compound  symmetry  theory  net magnetization [μ_B/atom]
Sn2La2SrSe  #59  ML-r2SCAN+rVV10  0.00